Formula, Theory, Remark, Electron barrier [eV]
Pm-3m TaIr3(110)/Pnna BiTaO4(010) contact, ML-r2SCAN+rVV10 with HSE06 band edges, this method failed a lab check, 1.36
Fm-3m Ag(111)/Pnma BaCO3(001) contact, ML-r2SCAN+rVV10 with HSE06 band edges, this method failed a lab check, 3.75
P63/mmc V2GaC(0001)/R-3m LaCuO2(01-12) contact, ML-r2SCAN+rVV10 with HSE06 band edges, this method failed a lab check, 1.22
Fm-3m Cu(100)/R-3m Ba2NF(0001) contact, ML-r2SCAN+rVV10 with HSE06 band edges, this method failed a lab check, 1.46
P21/c MoO2(10-1)/C2/m Gd3BiO3(20-1) contact, ML-r2SCAN+rVV10 with HSE06 band edges, this method failed a lab check; 4f levels left out, 1.06
Pbcn W2C(101)/Fm-3m CrN(100) contact, ML-r2SCAN+rVV10 with HSE06 band edges, this method failed a lab check, 0.38
Cmce Ga(100)/Fm-3m HgF2(111) contact, ML-r2SCAN+rVV10 with HSE06 band edges, this method failed a lab check, -0.21
P21/m TaSe3(001)/Cmc21 Si2N2O(100) contact, ML-r2SCAN+rVV10 with HSE06 band edges, this method failed a lab check, 3.63
P-6m2 WC(10-10)/Fm-3m CaO(100) contact, ML-r2SCAN+rVV10 with HSE06 band edges, this method failed a lab check, 4.24
P63/mmc Tm(10-10) on P42/mnm Y2CaO6(100), ML-r2SCAN+rVV10 with HSE06 band edges, this method failed a lab check; 4f levels left out, 1.33
"Fm-3m Au(111)/Pna21 MgSiN2(100) contact, coincidence cell 2", ML-r2SCAN+rVV10 with HSE06 band edges, this method failed a lab check, 3.56
P21/m ZrTe3(001)/P63mc BeO(10-10) contact, ML-r2SCAN+rVV10 with HSE06 band edges, this method failed a lab check, 5.58
Fd-3m LaRu2(111)/R-3m LaCuO2(01-12) contact, ML-r2SCAN+rVV10 with HSE06 band edges, this method failed a lab check, 1.03
P63/mmc Sr(10-10)/Fm-3m ScN(100) contact, ML-r2SCAN+rVV10 with HSE06 band edges, this method failed a lab check, -0.14
Pnma SrRuO3(010) on Fm-3m MgO(100), ML-r2SCAN+rVV10 with HSE06 band edges, this method failed a lab check, 4.08
Pmmn TaNi3(001)/P42/nmc ZrO2(101) contact, ML-r2SCAN+rVV10 with HSE06 band edges, this method failed a lab check, 1.78
"I4/m Ti5Te4(110)/F-43m BAs(111)B contact, coincidence cell 2", ML-r2SCAN+rVV10 with HSE06 band edges, this method failed a lab check, 1.41
P63/mmc Ce3Al3C5(0001)/P63mc BeO(10-10) contact, ML-r2SCAN+rVV10 with HSE06 band edges, this method failed a lab check, 4.39
Im-3m Nb(100) on P-4m2 CdZnTe2(001) [zincblende (100)], ML-r2SCAN+rVV10 with HSE06 band edges, this method failed a lab check, 0.63
P-31c Ti3O(0001) on P63/mmc BN(0001), ML-r2SCAN+rVV10 with HSE06 band edges, this method failed a lab check, 2.03
Im-3m Fe(110)/C2/c Y2SiO5(20-1) contact, ML-r2SCAN+rVV10 with HSE06 band edges, this method failed a lab check, 2.24
Pm-3m HfRu(100)/Immm Sr2PdO3(001) contact, ML-r2SCAN+rVV10 with HSE06 band edges, this method failed a lab check, 0.51
Pm-3m NbRh3(111)/Cmcm Gd3NbO7(100) contact, ML-r2SCAN+rVV10 with HSE06 band edges, this method failed a lab check; 4f levels left out, 1.08
I4/mmm Y2BiO2(001)/R-3 ZnPtF6(12-32) contact, ML-r2SCAN+rVV10 with HSE06 band edges, this method failed a lab check, 0.91
Imma BaAg2(112)/Imma Zn2SnO4(010) [spinel (110)] contact, ML-r2SCAN+rVV10 with HSE06 band edges, this method failed a lab check, 0.11
Pm-3m BaNbO3(111)/P-3m1 Pr2O2Se(0001) contact, ML-r2SCAN+rVV10 with HSE06 band edges, this method failed a lab check; 4f levels left out, 0.63
Pm-3n Nb3Pt(110) on Fd-3m ZnAl2O4(111), ML-r2SCAN+rVV10 with HSE06 band edges, this method failed a lab check, 1.51
"Cmcm ZrGe2(010)/F-43m AlP(110) contact, coincidence cell 2", ML-r2SCAN+rVV10 with HSE06 band edges, this method failed a lab check, 0.77
Fm-3m Rh2P(110)/I41/amd HfSiO4(101) contact, ML-r2SCAN+rVV10 with HSE06 band edges, this method failed a lab check, 4.17
P63/mmc Ru(0001) on P3121 Te(10-10), ML-r2SCAN+rVV10 with HSE06 band edges, this method failed a lab check, 0.21
Fm-3m TiN(100) on Ia-3 In2O3(110), ML-r2SCAN+rVV10 with HSE06 band edges, this method failed a lab check, -0.45
"P63/mmc V2AlC(10-10) on Pnma PrScO3(101), fit 3", ML-r2SCAN+rVV10 with HSE06 band edges, this method failed a lab check; 4f levels left out, 2.13